Estimates, from a fitted model

For each compound: ML-estimated band gap energy [electron-volts]; ML-estimated high-frequency dielectric constant
Zn0.21Cd0.79S | 2.6 5.1
CaTi0.6Ge0.4O3 [Pnma] | 3.3 4.8
Sr2Cu7As2O14 | 2.1 3.9
CdNaGaS3 | 3.1 4.4
Cs1.96Rb0.04AgAuCl6 | 1.7 7.4
Bi1.5Ga0.5Te2S | 0.36 18
Li2Ge0.9Ti0.1O3 | 5.4 2.8
BeSiAs2 | 1.7 9
Sm3AlFeS7 | 1.5 6.1
AgAs15 | 0.9 18
InN0.02Sb0.98 | 0.13 15
Ag0.6Na1.4Te | 2.0 5.4
TlGdCuS3 | 1.8 7.7
Ti0.6Zr0.4O2 | 3.5 5.4
NdSe3 | 1.0 9
Tl2Mo0.94W0.06O6 | 2.4 5.7